Output of a DFT surrogate for real and hypothetical materials

ML-r²SCAN run on Gd2Mg6MnTe4Ir2 [P-3m1, trigonal] finished: ratio of bulk to shear moduli (K/G) = 2.2
ML-r²SCAN run on Sc3NiIn [P63/mmc] finished: ratio of bulk to shear moduli (K/G) = 1.7
ML-r²SCAN run on LaTaIr6Rh3 [R3m] finished: ratio of bulk to shear moduli (K/G) = 2.4
ML-r2SCAN+U run on Pt6O11 [P-1, triclinic] finished: ratio of bulk to shear moduli (K/G) = 2.3
ML-r2SCAN+rVV10 run on Sr4SnTe5 [I4/mmm, tetragonal] finished: ratio of bulk to shear moduli (K/G) = 1.7
ML-r²SCAN run on Mg4TiAu5 [P4/mmm, tetragonal] finished: ratio of bulk to shear moduli (K/G) = 2.7
ML-r²SCAN run on PrInS3 [P21/m, monoclinic] finished: ratio of bulk to shear moduli (K/G) = 2.2
ML-r²SCAN run on TlZn(NO2)3 [R3] finished: ratio of bulk to shear moduli (K/G) = 2.5